Approximate values from a learned model.

## K-Cr-Ag compound KCr₃Ag₆ (space group P6₃/m), (0001) slab
ML-r²SCAN results
r2SCAN-calculated adsorption energy E_ads for CO: -0.71 eV

## NaRaUN₃ (sodium radium uranium nitride) (space group C2/c)
ML-r²SCAN results
formation energy: -1.10 eV/atom

## La₁₇Sc₆SbSe₃₆ (space group P1)
ML-HSE06 results
estimated Eg: 2.15 eV

## amorphous Hf82Ti14Si4 oxide
ML-r2SCAN with HSE06's shift results
remark: a learned potential made the glass; this method failed a lab check
estimated band gap energy by the Tauc method: 4.36 eV

## YPd₃(110) on AgGaTe₂(103)
ML-r2SCAN+rVV10 results
remark: this method failed a lab check
interfacial work of separation: 2.23 J/m²

## Ba₄CaMgW₂O₁₂ (space group Fm3̄m)
ML-r2SCAN+U results
remark: without LO-TO splitting
highest optical phonon frequency at Γ: 836 cm-1

## Cr-Rh-Zn compound CrRh₄Zn₃ (space group P4/mmm)
ML-r²SCAN results
estimated Eg: 0.00 eV

## Si39Pd30Ru10W (space group P-3)
ML-r²SCAN results
K0: 190 GPa

## Y6InSnP2 (space group P3), (0001) surface
ML-r²SCAN results
surface energy γ: 1.10 J/m²

## Nb-Fe-Al compound Nb₃Fe₈Al (space group P3m1)
ML-r²SCAN results
plasma energy: 2.14 eV

## HgTiO₃ (mercury titanium oxide) (space group Cm)
ML-r2SCAN, quasi-harmonic to first order results
r²SCAN orientation-averaged coefficient of linear thermal expansion at room temperature: 8.2 10⁻⁶/K

## a-SiO₂/a-HfO₂ (oxide layer: 50% Ta + 50% In)
ML-r²SCAN results
remark: a learned potential made the glass; this method failed a lab check; the HfO2 is largely crystalline
Vth change: -0.124 V

## Y in W at 450 K
ML-r²SCAN results
intergranular segregation free energy: -1.87 eV

## Na-Ga-Al compound NaGa₃Al₈ (space group P3m1), (0001) slab
ML-RPBE results
RPBE adsorption energy of CO: -0.33 eV

## PbO₂ (lead oxide) (space group Pbcn), (001) slab
ML-r²SCAN results
surface energy γ: 1.03 J/m²

## Mg₂VN₃ (magnesium vanadium nitride) (space group Cmc2₁), copper incorporated on the magnesium sublattice
ML-r2SCAN with HSE06 band edges results
remark: further charges may be stable
transition level ε(-/0) measured from the VBM: 1.73 eV